Neural-network predictions for materials that may not exist:

## a-Ga49Si35Se16 (at.%)
ML-r2SCAN with HSE06's shift results
remark: a learned potential made the glass; this method failed a lab check
predicted Tauc optical gap: 1.08 eV

## Sc2V2In6O17 [Pna21], O migration by the vacancy mechanism, charge: -2, path: the easiest
ML-r2SCAN on a learned potential's paths results
diffusion barrier: 0.75 eV

## ZnZrNb2O8 [P2], Er on Zr's site
ML-HSE06 results
remark: further charges may be stable; 4f levels left out
charge-state transition level (0/−) referenced to the VBM: 0.69 eV

## P-4m2 InGaP2(112) [zincblende (110)] on C2/m Gd3BiO3(100)
ML-r2SCAN+rVV10 results
remark: this method failed a lab check
work of interfacial separation: 1.08 J/m2

## a-HfO2–SiO2–Al2O3 (44.7 mol% HfO2, 37.6 mol% SiO2, 17.6 mol% Al2O3)
ML-r2SCAN+rVV10 results
remark: a learned potential made the glass
Young's modulus of elasticity: 113 GPa

## Nb2Se3 on AlN(0001)
ML-r2SCAN results
interfacial energy per unit area (γ_int): 2.01 J/m2

## CaLa2PtSr [P4/mmm]
ML-r2SCAN results
ΔEf: -0.48 eV atom⁻¹

## CdCuGeS3 [C2221], carriers: holes
ML-HSE06 with spin-orbit coupling where it matters, averaged at 300 K, over all directions results
avg. mh* at the HSE06 level: 1.18 m_e

## a-SiO2–Al2O3–ZrO2 (84.2 mol% SiO2, 5.3 mol% Al2O3, 10.5 mol% ZrO2)
ML-r2SCAN results
remark: a learned potential made the glass
total dielectric constant (electronic + ionic): 4.76

## lanthanum [P63/mmc], Si as a dilute alloying solute
ML-r2SCAN results
heat of solution with respect to the pure elemental solute: -1.04 eV

## Pb0.5Ca0.5SnO3/LaIn0.5Ga0.5O3 interface (substrate: Sr0.5Ca0.5Zr0.5Ti0.5O3(001))
an ML model of a dielectric-dependent hybrid with spin–orbit coupling results
remark: this method failed a lab check
valence-band edge of the first layer above that of the second layer: 0.78 eV

## Cu with As in solid solution (900 K)
ML-r2SCAN results
Gibbs energy of GB segregation: -0.58 eV

## Sc2ZrZnC [P4/mmm], C and Sc on each other's sites, charge: 0
ML-r2SCAN results
formation energy of a close antisite pair: 8.79 eV

## Na2O4Rb2Ti [I-42m]
ML-r2SCAN results
electron effective mass m*: 0.53 m_e

## (311)-oriented Ge3Sn9Te16 surface [C2/m]
ML-r2SCAN+rVV10 results
surface energy σ: 0.31 J/m2

## In3Sc2Se6Y [C2/m], copper at an interstitial site
ML-HSE06 results
remark: further charges may be stable
charge-state transition level (0/−) referenced to the VBM: 0.60 eV

## Ga3NbSc4 [I4/mcm]
ML-r2SCAN results
predicted Eg: 0.00 eV

## silver metavanadate [Cm], oxygen-site iodine
an ML model of the study of a defect (r2SCAN, against HSE06's band edges) results
remark: further charges may be stable
ΔEf of the defect at midgap under optimal growth conditions for its formation: 2.20 eV

## GeP2 [Pbam], O on P's site, in the growth that favours it most
ML-r2SCAN+rVV10 with HSE06 band edges results
remark: further charges may be stable
defect formation energy with EF halfway between the VBM and CBM: 2.01 eV

## stack with a mixed oxide of lutetium (75%) and barium (25%) between amorphous SiO2 and amorphous HfO2
ML-r2SCAN results
remark: a learned potential made the glass; this method failed a lab check; the HfO2 is largely crystalline
threshold-voltage change (ΔVTH): -0.580 V

## MoPd2Pt6 [P42/mnm]
ML-r2SCAN results
ħω_p: 4.33 eV

## a-Ge28As14Sb6Se52 (at.%)
ML-HSE06 results
remark: a learned potential made the glass
predicted electronic gap not counting tail states: 1.94 eV

## Hf8NiSn2 [Immm]
ML-r2SCAN results
bulk modulus K: 117 GPa

## Pd5CuSb [P4/mmm], (110) surface
ML-r2SCAN+rVV10 results
surface energy σ: 1.71 J/m2